Crystal	Symmetry	System	Theory	Change in net magnetisation [Bohr magnetons]
BaNiRhSn₂	No. 129	neutral nickel vacancy, Ni-rich	ML-r2SCAN meta-GGA	0.00
Hf₈Mo₂Ir	No. 12	neutral hafnium vacancy, Hf-rich	ML-r2SCAN meta-GGA	0.01
NbFe₂B	No. 14	neutral iron vacancy, Fe-rich	ML-r2SCAN meta-GGA	1.98
Y₂SeO₆	No. 15	neutral yttrium vacancy, Y-rich	ML-r2SCAN meta-GGA	1.02
Zr₅Si₃	No. 140	neutral silicon vacancy, Si-rich	ML-r2SCAN meta-GGA	0.00
Mn₂C₂Ag	No. 164	neutral manganese vacancy, Mn-rich	ML-r2SCAN meta-GGA	2.43
molybdic oxide	No. 14	neutral oxygen vacancy, O-rich	ML-r2SCAN meta-GGA	0.00
YCuTe₂	No. 156	neutral yttrium vacancy, Y-rich	ML-r2SCAN+rVV10	0.11
GaIr₂Si₂	No. 129	neutral silicon vacancy, Si-rich	ML-r2SCAN meta-GGA	0.00
Ca₅P₃	No. 71	neutral phosphorus vacancy, P-rich	ML-r2SCAN+rVV10	0.76
Hf₃C₂Sb₂	No. 166	neutral antimony vacancy, Sb-rich	ML-r2SCAN meta-GGA	0.00
CaYCu₃As₄Au₃	No. 160	neutral calcium vacancy, Ca-rich	ML-r2SCAN meta-GGA	0.00
Ir₃Os₂	No. 164	neutral osmium vacancy, Os-rich	ML-r2SCAN meta-GGA	0.00
Mo₄PdAuC	No. 10	neutral gold vacancy, Au-rich	ML-r2SCAN meta-GGA	0.00
SrS	F-43m	neutral S vacancy, S-rich	ML-r2SCAN meta-GGA	0.00
AuRh₃Si₇	No. 167	neutral rhodium vacancy, Rh-rich	ML-r2SCAN meta-GGA	0.00